## Fm-3m MgSe(100) on C2/c Ta2O5(110)
ML-r2SCAN+rVV10 results
remark: this method failed a lab check
work of separation: 0.84 J/m²

## hexagonal GaN (10-10)/ZnSnF6 (01-12) stack
ML-r2SCAN+rVV10 results
remark: this method failed a lab check
work of separation: 1.03 J/m²